Q: What does an ML model of a dielectric-dependent hybrid + SOC give for β-Al0.25In0.25Ga1.5O3/β-Al1.25In0.5Ga0.25O3 on β-Al0.75Ga1.25O3(001) (remark: this method failed a lab check)?
A: The conduction band lineup (β-Al₁.₂₅In₀.₅Ga₀.₂₅O₃ measured from β-Al₀.₂₅In₀.₂₅Ga₁.₅O₃) is 0.40 eV.

Task: estimate the ML-HSE06 result for Zn₂Fe₂AuO₈ (No. 123).
Answer: estimated energy gap 0.00 eV

Task: estimate the ML-r²SCAN result for the (01-11) surface of Ca2NbN2 (P-3m1).
Answer: work function 2.64 eV

Task: estimate the ML-r²SCAN with HSE06 band edges result for Hf on O's site in HfZrO4 (P2/c) (in the growth that favours it most) (remark: further charges may be stable).
Answer: formation energy with the Fermi level at midgap 1.86 eV

Q: What does ML-r²SCAN give for WSi on amorphous ZrO2 (remark: a learned potential made the glass; this method failed a lab check)?
A: The effective work function is 4.08 eV.

Task: estimate the ML-HSE06, on the structure from r²SCAN+rVV10 result for Pb₄MgS₅ (No. 166).
Answer: ε_∞ (HSE06) 10.5

Task: estimate the ML-r²SCAN result for barium ditelluride(112) surface (No. 140) (from the bulk band edges).
Answer: valence band maximum below the vacuum level 3.86 eV

Q: What does ML-HSE06 give for sodium antimonide (No. 194)?
A: The high-frequency dielectric constant is 6.97.

Task: estimate the ML-r²SCAN+rVV10 result for Si(110) [Fd-3m] on top of HfGe₂(10-10) [P6₂22] (remark: this method failed a lab check).
Answer: ideal work of separation (W_sep) 2.46 J/m^2

Task: estimate the ML-r²SCAN result for olivine-type calcium orthogermanate.
Answer: lattice contribution to the thermal conductivity at 300 K (directional average, single isotope per element, r2SCAN + BTE) 7.2 W/(m·K)

Q: What does ML-r²SCAN+rVV10 give for amorphous Al58Mg27Si11P4 oxide (remark: a learned potential made the glass)?
A: The gravimetric density is 2.96 g/cm^3.

Task: estimate the ML-r²SCAN result for NaSr₃NbO₆ (No. 167).
Answer: estimated energy gap 3.92 eV

Q: What does an ML model of a dielectric-dependent hybrid + SOC give for the β-Ga₁.₅In₀.₅O₃/β-Al₁.₅In₀.₂₅Ga₀.₂₅O₃ heterojunction, strained to β-In₀.₅Ga₁.₅O₃ (−201) (remark: this method failed a lab check)?
A: The valence band lineup (β-In₀.₅Ga₁.₅O₃ measured from β-Al₁.₅In₀.₂₅Ga₀.₂₅O₃) is 0.42 eV.

Task: estimate the ML-r²SCAN result for In3Fe3Ir2O14 (I4mm) (remark: without LO-TO splitting).
Answer: highest phonon wavenumber at q = 0 (without LO–TO splitting) 746 cm^-1

Q: What does ML-r²SCAN with HSE06's shift give for Ti-Hf-O-N glass (cation ratio Ti:Hf = 59:41, N/(N+O) = 0.31) (remark: a learned potential made the glass; this method failed a lab check)?
A: The estimated band gap energy by the Tauc method is 3.21 eV.

Q: What does ML-r²SCAN give for Ba2Ca4Ni (I4/mmm)?
A: The ΔE_f is 0.02 eV per atom.